crystal, symmetry, functional, magnetization M [Bohr magnetons per atom]
monoclinic Mg3N4Nb, C2/m, ML-r2SCAN meta-GGA, 0.01